Estimates from a network trained on simulations for real and hypothetical materials (not first-principles results):

Within ML-r2SCAN, a crystalline MoTiC2/a-Al2O3 stack, with 4.5 O/nm² at the interface (remark: a learned potential made the glass) is found to have an unrelaxed work of separation of 2.30 J/m2. a crystalline Bi3Tc/a-ZrO2 stack, with 4.5 O/nm² at the interface was studied in ML-r2SCAN (remark: a learned potential made the glass), where its unrelaxed work of separation equals 1.82 J/m2.